Output of a DFT surrogate for known or invented materials (not calculations).

MgO, oxygen vacancy migration, ion charge: -2, path: the easiest by ML-HSE06 on a learned potential's paths -> migration barrier E_m 2.32 eV
CsAlH2 (Cmcm) by ML-r²SCAN -> hole effective mass 0.42 m₀
Li2CuP2O7 (C2/c, #15) by ML-r²SCAN -> shear modulus of elasticity 29.9 GPa
NaTlAu6S5 (P1, #1), sodium vacancy migration, ion charge: 1, path: the easiest by ML-r2SCAN on a learned potential's paths -> migration barrier E_m 0.77 eV
SiIr2O5 (Pmm2, #25) by ML-r²SCAN -> predicted bandgap energy 0.00 eV
Ag2CdBr4 (Cmmm, #65) by ML-HSEsol -> static ε_r 8.4
Ti2Ga/Ga2AsSb(110) metal-semiconductor junction by ML-r2SCAN with HSE06 band edges (remark: this method failed a lab check) -> φ_Bn 0.00 eV
Pt3Nb/a-ZrO2 interface by ML-r²SCAN (remark: a learned potential made the glass) -> work of adhesion W_ad for rigid separation 2.22 J/m²